- SrZn3Se4 [I-42m]: ML-r2SCANh (remark: without LO-TO splitting) highest Γ-point phonon frequency 229 1/cm
- amorphous (SiO2)0.775(B2O3)0.124(ZrO2)0.101: ML-r2SCAN+rVV10 (remark: a learned potential made the glass) Young's modulus E 54 GPa
- Zr5Ge3/diamond (100): ML-DFT-r2SCAN interfacial energy γ 3.64 J/m2
- body-centered tetragonal indium, dilute Ge solute: ML-DFT-r2SCAN heat of solution with respect to the pure elemental solute 0.75 eV
- PdSe2 monolayer contacted by graphite: ML-r2SCAN+rVV10 with HSE06 band edges (remark: this method failed a lab check) n-type Schottky barrier height 0.99 eV
- MgSrAs2 [P-62m]: ML-r2SCAN+rVV10 predicted band-gap energy 0.00 eV
- nickel (Ni) [P63/mmc], dilute Si solute: ML-DFT-r2SCAN heat of solution with respect to the pure elemental solute -1.51 eV
- Ba3B2Se6 [C2/m], K on Ba's site: ML-r2SCAN+rVV10 with HSE06 band edges (remark: further charges may be stable) (0/1-) defect level above the top of the valence band 0.49 eV
- β-Ga2O3/β-Al1.25In0.5Ga0.25O3 interface, strained to β-Al1.25In0.25Ga0.5O3 (010): an ML model of a dielectric-dependent hybrid with spin–orbit coupling (remark: this method failed a lab check) barrier height for holes going from the first layer to the second layer 0.11 eV
- (21-2) AgEr8Na7Br32 surface [P2/c], from the bulk band edges: ML-DFT-HSE06 (remark: 4f levels left out) IP 7.45 eV
- AlGaBaTe4 [P4/nbm], Ga vacancy defect, growth conditions giving the lowest defect formation energy: ML-r2SCAN+rVV10 with HSE06 band edges (remark: further charges may be stable) formation energy ΔE_f with the Fermi level at the center of the bandgap 2.04 eV
- orthorhombic perovskite scandium chromite, neutral O vacancy defect, O-rich regime: ML-r2SCAN+U defect formation energy 5.75 eV
- GaN/LaN0.27O1.09 interface: ML-r2SCAN with hybrid band edges (remark: a learned potential made the glass; this method failed a lab check) barrier height for electrons going from the semiconductor to the insulator 0.78 eV
- Ba3BO3As [P63/mmc]: ML-DFT-r2SCAN low-frequency dielectric constant 15.1
- (110) Be2Si9S20 surface [P-42m]: ML-DFT-r2SCAN IP 6.22 eV
- Gd3Si5/ZnO (000-1): ML-r2SCAN with HSE06 band edges (remark: this method failed a lab check; 4f levels left out) n-type Schottky barrier height -0.20 eV
- IrZrNd [Pnma]: ML-r2SCAN, quasi-harmonic to first order α_V/3 at 300 K (r2SCAN) 8.7 ppm/K
- (120) Mo3Ta3S2 surface [Amm2]: ML-r2SCAN+rVV10 work function Φ 4.07 eV
- ordered Hg0.5Cd0.5S [P3m1]: ML-DD-RSH-CAM with spin-orbit coupling predicted band-gap energy 1.50 eV
- Rb2AgCl7 [C2/m]: ML-r2SCAN+rVV10 effective mass of electrons 0.75 m_e
- SiDy3Ni4 [Pm]: ML-r2SCAN, from the Fermi surface mean free-carrier plasma frequency ω_pl 3.16 eV
- P63/mmc PtSn(10-10) on P-4m2 Ga2AsP(100) [zincblende (110)]: ML-r2SCAN+rVV10 with HSE06 band edges (remark: this method failed a lab check) n-type Schottky barrier height 1.28 eV
- Sc2TaGe2Mo [Amm2]: ML-DFT-r2SCAN Drude plasma frequency 2.72 eV
- amorphous SiO2/HfO2 with an oxide layer of 75% Ta and 25% La: ML-DFT-r2SCAN (remark: a learned potential made the glass; this method failed a lab check; the HfO2 is largely crystalline) ΔV_T -0.264 V